A fitted model's guesses for known or invented materials (not calculations)

When Sb1 Te9 Y3 Zn3 Zr1 (R-3m) is calculated with ML-r2SCAN+rVV10, the F_vib including zero-point energy at 50 K is 19.2 meV atom⁻¹.
When CoZr6Cl15 (Im-3m) is calculated with ML-DFT-r2SCAN, the F_vib including zero-point energy at 50 K is 33.3 meV atom⁻¹.
When Fe17 O24 (Pm) is calculated with ML-r2SCAN+U, the F_vib including zero-point energy at 50 K is 64.8 meV atom⁻¹.
When O6 W2 Zn1 (P321) is calculated with ML-DFT-r2SCAN, the F_vib including zero-point energy at 50 K is 68.1 meV atom⁻¹.
When B5 Bi3 Ca3 O15 (P63mc) is calculated with ML-DFT-r2SCAN, the F_vib including zero-point energy at 50 K is 89.8 meV atom⁻¹.
We ran ML-DFT-r2SCAN on B1 Cl6 K4 (P-6m2) and found that its F_vib including zero-point energy at 50 K is 29.9 meV atom⁻¹.
When Co1 F6 Mg2 (Cmce) is calculated with ML-r2SCAN+U, the F_vib including zero-point energy at 50 K is 56.7 meV atom⁻¹.
We ran ML-DFT-r2SCAN on TaNb3NO8 (Pmma) and found that its F_vib including zero-point energy at 50 K is 70.3 meV atom⁻¹.
When Ba1 Ca2 Mg2 Sb4 Sr1 (Pm) is calculated with ML-r2SCAN+rVV10, the F_vib including zero-point energy at 50 K is 23.4 meV atom⁻¹.
We ran ML-DFT-r2SCAN on Ag1 Ba1 (Pnma) and found that its F_vib including zero-point energy at 50 K is 9.7 meV atom⁻¹.
When Se3 Sr1 Zn2 (Cc) is calculated with ML-DFT-r2SCAN, the F_vib including zero-point energy at 50 K is 23.6 meV atom⁻¹.
When La1 O5 Sr1 V2 (Pmma) is calculated with ML-r2SCAN+U, the F_vib including zero-point energy at 50 K is 57.3 meV atom⁻¹.
We ran ML-DFT-r2SCAN on Fe2 Si2 Sr1 (I4/mmm) and found that its F_vib including zero-point energy at 50 K is 40.2 meV atom⁻¹.
When Ag1 O8 P2 Sb1 (C2/m) is calculated with ML-DFT-r2SCAN, the F_vib including zero-point energy at 50 K is 88.6 meV atom⁻¹.
When Ba1 Mg1 Te2 (R-3m) is calculated with ML-r2SCAN+rVV10, the F_vib including zero-point energy at 50 K is 17.9 meV atom⁻¹.
We ran ML-DFT-r2SCAN on Ca2PtLaO6 (P21/c) and found that its F_vib including zero-point energy at 50 K is 56.0 meV atom⁻¹.